ML-r²SCAN+rVV10 gives Zr₃AlNi₃Ag₃Te₁₆ [Amm2] a formation energy of -0.46 eV/atom.